{"formula": "non-crystalline TiC9 (density 3.146 g/cm³)", "xc": "ML-r2SCAN+rVV10", "remark": "a learned potential made the glass", "Young's modulus [GPa]": 618}
{"formula": "amorphous Si55Hf39Zn6 oxide", "xc": "ML-r2SCAN+rVV10", "remark": "a learned potential made the glass", "Young's modulus [GPa]": 85}
{"formula": "amorphous Sb49As13Sc38", "xc": "ML-r2SCAN+rVV10", "remark": "a learned potential made the glass", "Young's modulus [GPa]": 53}
{"formula": "non-crystalline Ta18.8Zn8.2Al7.2O65.9", "xc": "ML-r2SCAN+rVV10", "remark": "a learned potential made the glass", "Young's modulus [GPa]": 100}
{"formula": "non-crystalline C:H (59 at.% C and 41 at.% H, density 2.347 g/cm³)", "xc": "ML-r2SCAN+rVV10", "remark": "a learned potential made the glass", "Young's modulus [GPa]": 321}
{"formula": "amorphous Lu55W31Ti14 oxide", "xc": "ML-r2SCAN+rVV10", "remark": "a learned potential made the glass", "Young's modulus [GPa]": 83}
{"formula": "non-crystalline Ge29.6Zn5.6O64.8", "xc": "ML-r2SCAN+rVV10", "remark": "a learned potential made the glass", "Young's modulus [GPa]": 49.6}
{"formula": "non-crystalline arsenic-tellurium-selenium (3 at.% As, 77 at.% Te and 20 at.% Se)", "xc": "ML-r2SCAN+rVV10", "remark": "a learned potential made the glass", "Young's modulus [GPa]": 18.0}
{"formula": "non-crystalline Si35.9Ca5.8O19.8N38.5", "xc": "ML-r2SCAN+rVV10", "remark": "a learned potential made the glass", "Young's modulus [GPa]": 165}
{"formula": "amorphous molybdenum-titanium-tungsten-boron (53 at.% Mo, 15 at.% Ti, 6 at.% W and 26 at.% B)", "xc": "ML-r2SCAN", "remark": "a learned potential made the glass; the modulus is about 15% above a fully relaxed glass's", "Young's modulus [GPa]": 212}
{"formula": "non-crystalline Ba29.8Ta11.6O58.7", "xc": "ML-r2SCAN+rVV10", "remark": "a learned potential made the glass", "Young's modulus [GPa]": 45.0}
{"formula": "non-crystalline phosphorus-tellurium-selenium (22 at.% P, 68 at.% Te and 10 at.% Se)", "xc": "ML-r2SCAN+rVV10", "remark": "a learned potential made the glass", "Young's modulus [GPa]": 19.2}
{"formula": "non-crystalline Si32.9B4.1O45.4N17.7", "xc": "ML-r2SCAN+rVV10", "remark": "a learned potential made the glass", "Young's modulus [GPa]": 101}
{"formula": "amorphous As33Si7Te33Se27", "xc": "ML-r2SCAN+rVV10", "remark": "a learned potential made the glass", "Young's modulus [GPa]": 16.8}
{"formula": "amorphous Sn65In18Mo17 oxide", "xc": "ML-r2SCAN+rVV10", "remark": "a learned potential made the glass", "Young's modulus [GPa]": 110}
{"formula": "non-crystalline Ga24.9Hf8.8Al4.6O61.8", "xc": "ML-r2SCAN+rVV10", "remark": "a learned potential made the glass", "Young's modulus [GPa]": 125}
{"formula": "amorphous Si79Al14H7 oxynitride with 18% N", "xc": "ML-r2SCAN+rVV10", "remark": "a learned potential made the glass", "Young's modulus [GPa]": 97}
{"formula": "amorphous Zn81Hf11Ti8 oxide", "xc": "ML-r2SCAN+rVV10", "remark": "a learned potential made the glass", "Young's modulus [GPa]": 99}
{"formula": "non-crystalline La16.6Sr12.9Hf10.9O59.6", "xc": "ML-r2SCAN+rVV10", "remark": "a learned potential made the glass", "Young's modulus [GPa]": 78}
{"formula": "non-crystalline B26.2La9.8Mg4.9O59", "xc": "ML-r2SCAN+rVV10", "remark": "a learned potential made the glass", "Young's modulus [GPa]": 68}
{"formula": "non-crystalline B0.556C0.444:H (10 at.% H, density 2.450 g/cm³)", "xc": "ML-r2SCAN+rVV10", "remark": "a learned potential made the glass", "Young's modulus [GPa]": 328}
{"formula": "non-crystalline antimony-tellurium-sulfur (25 at.% Sb, 36 at.% Te and 39 at.% S)", "xc": "ML-r2SCAN+rVV10", "remark": "a learned potential made the glass", "Young's modulus [GPa]": 20.3}
{"formula": "amorphous Zr60B21Si19 oxide", "xc": "ML-r2SCAN+rVV10", "remark": "a learned potential made the glass", "Young's modulus [GPa]": 103}
{"formula": "amorphous P59La41 oxynitride with 21% N", "xc": "ML-r2SCAN+rVV10", "remark": "a learned potential made the glass", "Young's modulus [GPa]": 73}